Within an ML model of a dielectric-dependent hybrid with spin–orbit coupling, β-In0.5Ga1.5O3/β-Al0.5Ga1.5O3 on β-Ga2O3(010) (remark: this method failed a lab check) is found to have a valence band lineup (β-In₀.₅Ga₁.₅O₃ measured from β-Al₀.₅Ga₁.₅O₃) of -0.02 eV.
the junction between silver niobate and silver tantalate on a (001) AgTaO₃ substrate was studied in an ML model of a dielectric-dependent hybrid with spin–orbit coupling (remark: this method failed a lab check), where its valence band lineup (AgNbO₃ measured from AgTaO₃) equals 0.27 eV.